Estimates for ideal, clean interfaces

Cmmm Nb5B6(010) on P212121 KAs(001)
functional: ML-estimated r2SCAN+rVV10
remark: this method failed a lab check: work of separation
work of separation (WoS): 2.65 J m⁻²

B2 HoMg(110) on top of C15 HfMo2(111)
functional: ML-estimated r2SCAN+rVV10
work of separation (WoS): 3.35 J m⁻²

cubic Ir3Ge7(110) on top of rhombohedral NaInSe2(10-14)
functional: ML-estimated r2SCAN+rVV10
remark: this method failed a lab check: work of separation
work of separation (WoS): 0.95 J m⁻²

Fd-3m ZrMo2(111) on P-3m1 TiSe2(0001)
functional: ML-estimated r2SCAN+rVV10
work of separation (WoS): 2.4 J m⁻²

cubic LuMg(100) on top of olivine-type Ca2GeO4(100)
functional: ML-estimated r2SCAN+rVV10
remark: this method failed a lab check: work of separation
work of separation (WoS): 1.19 J m⁻²

hexagonal YGa2(10-11) on top of L12 CuAu3(110)
functional: ML-estimated r2SCAN+rVV10
work of separation (WoS): 2.71 J m⁻²

hexagonal WB2(0001) on top of columbite CaNb2O6(010)
functional: ML-estimated r2SCAN+rVV10
remark: this method failed a lab check: work of separation
work of separation (WoS): 2.11 J m⁻²

hexagonal Mg(10-11) on top of cubic TaC(100)
functional: ML-estimated r2SCAN+rVV10
work of separation (WoS): 1.92 J m⁻²

orthorhombic ScSi(001) on top of rhombohedral LaCuO3(11-20)
functional: ML-estimated r2SCAN+rVV10
work of separation (WoS): 3.94 J m⁻²

hexagonal ZrB2(10-11) on top of cubic GaAs(110)
functional: ML-estimated r2SCAN+rVV10
remark: this method failed a lab check: work of separation
work of separation (WoS): 1.69 J m⁻²

fcc Ni(110) on top of tetragonal Ta2Ni(110)
functional: ML-estimated r2SCAN+rVV10
work of separation (WoS): 5.39 J m⁻²

cubic LuMg(100) on top of rhombohedral CdCl2(0001)
functional: ML-estimated r2SCAN+rVV10
remark: this method failed a lab check: work of separation
work of separation (WoS): 1.95 J m⁻²